Surrogate-model predictions

Within ML-predicted r2SCAN+rVV10, a CoSi2 (111)/Ga2Te5 (101) junction (remark: this method failed a lab check: work of separation) is found to have a work per unit area to separate the interface into two free surfaces of 1.1 J/m².